# Surrogate-model predictions for known or invented materials

[ML-r²SCAN shifted to the HSE06 gap] Sm6Dy4I8Cl12O5 (space group P1, No. 1): birefringence Δn at 589 nm = 0.080
[ML-r²SCAN shifted to the HSE06 gap] Na3PoF7 (space group Cm, No. 8): birefringence Δn at 589 nm = 0.0212
[ML-r²SCAN shifted to the HSE06 gap + SOC] Na2YbMoO4(PO4) (space group Ibca, No. 73): birefringence Δn at 589 nm = 0.041
[ML-r²SCAN shifted to the HSE06 gap] PbSiO3 (space group C2/c, No. 15): birefringence Δn at 589 nm = 0.037
[ML-r²SCAN+rVV10 shifted to the HSE06 gap] Li2ScAlSe4 (space group Pmn2_1, No. 31): birefringence Δn at 589 nm = 0.076
[ML-r²SCAN+rVV10 shifted to the HSE06 gap] Ca3Ag2Cl8 (space group C2/m, No. 12): birefringence Δn at 589 nm = 0.0247
[ML-r²SCAN+U+rVV10 shifted to the HSE06 gap] MnGe2S6 (space group P-31m): birefringence Δn at 589 nm = 0.75
[ML-r²SCAN+U shifted to the HSE06 gap] HgTiPbO4 (space group P-1): birefringence Δn at 589 nm = 0.147
[ML-r²SCAN shifted to the HSE06 gap] Sr3YRhO6 (space group R-3c, No. 167): birefringence Δn at 589 nm = 0.134
[ML-r²SCAN+rVV10 shifted to the HSE06 gap] C7Rb8O2S2 (space group P2_1/c, No. 14): birefringence Δn at 589 nm = 0.129
[ML-r²SCAN+rVV10 shifted to the HSE06 gap] ordered V2Sn0.5Ge0.5I6 (space group R3m, No. 160): birefringence Δn at 589 nm = 0.163
[ML-r²SCAN+U shifted to the HSE06 gap] Lu3MoO6 (space group R-3, No. 148): birefringence Δn at 589 nm = 0.0212
[ML-r²SCAN shifted to the HSE06 gap] ordered K1.5Cs0.5CuH3 (space group P-3m1, No. 164): birefringence Δn at 589 nm = 0.091
[ML-r²SCAN shifted to the HSE06 gap] La8Ni5B6O26 (space group C2/m, No. 12): birefringence Δn at 589 nm = 0.038
[ML-r²SCAN shifted to the HSE06 gap] Zr2Nb3N2O8 (space group P-1): birefringence Δn at 589 nm = 0.93
[ML-r²SCAN+rVV10 shifted to the HSE06 gap] Zn3O2(SO4) (space group Cmcm, No. 63): birefringence Δn at 589 nm = 0.0215
[ML-r²SCAN shifted to the HSE06 gap + SOC] Si2N2Te (space group I4/mmm, No. 139): birefringence Δn at 589 nm = 0.30
[ML-r²SCAN+rVV10 shifted to the HSE06 gap] Ca6Sb2AsN (space group P2_1/c, No. 14): birefringence Δn at 589 nm = 0.136
[ML-r²SCAN+rVV10 shifted to the HSE06 gap] Cs2PtCl4Br2 (space group I4/mmm, No. 139): birefringence Δn at 589 nm = 0.141
[ML-r²SCAN shifted to the HSE06 gap] La2YVS6 (space group P21/c): birefringence Δn at 589 nm = 0.250
[ML-r²SCAN shifted to the HSE06 gap] Ni2ZnGeS4 (space group Pmn2_1, No. 31): birefringence Δn at 589 nm = 0.74
[ML-r²SCAN shifted to the HSE06 gap] LiSc2TaN4 (space group Fmm2, No. 42): birefringence Δn at 589 nm = 0.243
[ML-r²SCAN+rVV10 shifted to the HSE06 gap] PdTeI2 (space group P-1, No. 2): birefringence Δn at 589 nm = 1.44
[ML-r²SCAN shifted to the HSE06 gap] TlSb(TeO4)2 (space group R-3, No. 148): birefringence Δn at 589 nm = 0.056